1. cubic TiMg₃O₄ [Pm3̄m]: ML-r²SCAN ħω_p 2.29 eV